Surrogate-model predictions

With estimated r2SCAN+rVV10, we obtain for Pb(001) on W2B(101) (CuAl2 structure) (remark: this method has passed no lab check, and failed one on pairs that react) a work of separation of 2.19 J/m².

With estimated r2SCAN+rVV10, we obtain for YCu5(0001)/WSi2(110) a work of separation of 3.56 J/m².

With estimated r2SCAN+rVV10, we obtain for Ta2C(10-10)/TaMoN(001) a work of separation of 3.67 J/m².

Calculations on Mo3B2(110)/NbB2(10-11) with estimated r2SCAN+rVV10 yield a work of separation of 5.37 J/m².

With estimated r2SCAN+rVV10, we obtain for Fe(100)/CdGeAs2(110) (remark: this method failed a lab check: work of separation) a work of separation of 2.63 J/m².

Calculations on Pnma PdSi(011) on P42/mnm TiO2(101) with estimated r2SCAN+rVV10 (remark: this method failed a lab check: work of separation) yield a work of separation of 1.47 J/m².

Calculations on Ba2ZrS4(001)/Na3OCl(100) with estimated r2SCAN+rVV10 yield a work of separation of 0.66 J/m².

With estimated r2SCAN+rVV10, we obtain for LaGa2(0001)/Ir4Si5(100) a work of separation of 2.8 J/m².

With estimated r2SCAN+rVV10, we obtain for CaNb2O4(100)/FeAs2(101) a work of separation of 1.71 J/m².

With estimated r2SCAN+rVV10, we obtain for V(111)/c-BN(110) (remark: this method failed a lab check: work of separation) a work of separation of 3.14 J/m².

Calculations on TiAl(101)/BaSnF6(11-20) with estimated r2SCAN+rVV10 (remark: this method failed a lab check: work of separation) yield a work of separation of 1.12 J/m².

Calculations on LaMg3(110)/Bi2Ir2O7(110) with estimated r2SCAN+rVV10 yield a work of separation of 4.16 J/m².